rhombohedral aluminum fluoride (0001) with a tetragonal thorium oxysulfide (001) overlayer
functional: ML-r2SCAN+rVV10
remark: this method failed a lab check
work of separation (WoS): 1.0 J/m^2

Fm-3m ScSe(100) on P63/mmc MoTe2(0001)
functional: ML-r2SCAN+rVV10
remark: this method failed a lab check
work of separation (WoS): 0.5 J/m^2

rhombohedral NaErS$_2$(0001) with a face-centered cubic platinum(110) overlayer, lattice match 2
functional: ML-r2SCAN+rVV10
remark: this method failed a lab check
work of separation (WoS): 1.1 J/m^2

GdFeO3-type SRO(010) with a full-Heusler Co$_2$FeAl(111) overlayer
functional: ML-r2SCAN+rVV10
remark: this method failed a lab check
work of separation (WoS): 4.2 J/m^2

orthorhombic perovskite barium titanate (010) with an orthorhombic dicalcium silicate (010) overlayer
functional: ML-r2SCAN+rVV10
remark: this method failed a lab check
work of separation (WoS): 1.5 J/m^2

anti-K2NiF4-type Ca$_4$P$_2$O(001) with a monoclinic Nb$_2$Se(001) overlayer, lattice match 2
functional: ML-r2SCAN+rVV10
remark: this method failed a lab check
work of separation (WoS): 0.8 J/m^2

trigonal SrMg$_2$Sb$_2$(0001) with a titanium disilicide (111) (Fddd) overlayer, lattice match 2
functional: ML-r2SCAN+rVV10
remark: this method failed a lab check
work of separation (WoS): 0.9 J/m^2

P63/mmc AuSn(10-11) on F-43m ZnTe(110)
functional: ML-r2SCAN+rVV10
remark: this method failed a lab check
work of separation (WoS): 0.7 J/m^2